an ML model of a dielectric-dependent hybrid with spin–orbit coupling predicts that the La0.5Y0.5LuO3/La0.5Bi0.5In0.5Lu0.5O3 heterojunction grown on SrTiO3(001) (remark: this method failed a lab check) has a CBM of the second layer relative to the first layer of -2.11 eV.

ML-r2SCAN predicts that a neutral vacant oxygen site in monoclinic Ba4Bi2O (P21/m) (oxygen-rich environment) has a ΔE_f of 6.04 eV.

ML-r2SCAN gives the (001) surface of HfNbSn (I4/mmm) a H adsorption energy (r2SCAN) of 0.12 eV.

ML-r2SCAN predicts that hexagonal Ag2Mg3PdSc3 (P-62m) has a K_0 of 73 GPa.

an ML model of the study of a defect (r²SCAN+rVV10, against HSE06's band edges) gives cadmium-site indium in orthorhombic Cd4SeTe3 (Pmm2) (remark: further charges may be stable) a formation energy of the defect with the Fermi level at mid-gap, under growth conditions that favour it of -0.15 eV.

ML-r2SCAN gives the crystalline W3ZrC4–a-ZrO2 interface (remark: a learned potential made the glass) an unrelaxed work of adhesion of 1.95 J m⁻².

ML-r2SCAN predicts that rhombohedral La3H26C18N3O11 (R-3) has an effective mass of holes of 9.4 m₀.

ML-r²SCAN+U predicts that monoclinic Be2Cu3O5 (C2) has an estimated VBM–CBM gap of 1.07 eV.

ML-r2SCAN gives Cr23Be6 (R3m) a modulus of elasticity in shear of 110 GPa.

ML-HSE06 predicts that monoclinic C14H14Br2N4Pb (P2/c) has an estimated VBM–CBM gap of 2.75 eV.

an ML model of a dielectric-dependent hybrid with spin–orbit coupling gives the SrTiO3/Ba0.5Sr0.5TiO3 heterojunction grown on LaAl0.75Sc0.25O3(001) (remark: this method failed a lab check) a CBM of the second layer relative to the first layer of -0.12 eV.

ML-r²SCAN+rVV10 gives a-Sb49Ge22In20As9 (remark: a learned potential made the glass) an E_form of 0.05 eV/atom.

an ML model of the study of adsorption in HSE06 (starting from r²SCAN's structures) predicts that the (101) surface of HfScBrN (Pmmn) has an adsorption energy E_ads of H at the HSE06 level of -0.94 eV.

an ML model of a dielectric-dependent hybrid with spin–orbit coupling predicts that the La0.5Y0.5Al0.75In0.25O3/Ba0.5Pb0.5TiO3 heterojunction grown on LaGa0.25In0.75O3(001) (remark: this method failed a lab check) has a VBM of the first layer relative to the second layer of -0.93 eV.

ML-r²SCAN on a learned potential's paths gives Ni migration by the vacancy mechanism in FeNiZn (I4mm) (path: the easiest) a barrier height for migration of 1.13 eV.

ML-r2SCAN predicts that the (011) triclinic Pb2Pt13 surface (P-1) has a specific surface energy of 1.28 J m⁻².

ML-r²SCAN+rVV10 gives a dilute solid solution of barium in rhombohedral bismuth (R-3m) an E_sol relative to the pure solute element of -1.31 eV.

ML-r2SCAN gives rhombohedral Co6K8Se13 (R-3m) an estimated VBM–CBM gap of 0.58 eV.

ML-PBEsol predicts that rhombohedral N2S3Ti15 (R3m) has a formation enthalpy of -0.92 eV/atom.

ML-r²SCAN with HSE06's shift predicts that amorphous Si74B26 oxynitride with 16% N (remark: a learned potential made the glass; this method failed a lab check) has an estimated Tauc band gap of 5.98 eV.

ML-r2SCAN gives the (20-1) surface of Zr2Ag4GeAs2Se10 (C2/m) an ionisation energy of 5.03 eV.

ML-r²SCAN+U gives monoclinic Li4Ni3O16Ti5 (Cm) a modulus of elasticity in shear of 70 GPa.

ML-HSE06 predicts that orthorhombic F26Pb6S2W2Zn3 (Pca21) has an estimated VBM–CBM gap of 3.00 eV.

an ML model of a learned potential gives a-Te60Ge31As9 a density (d) of 5.27 g/cm3.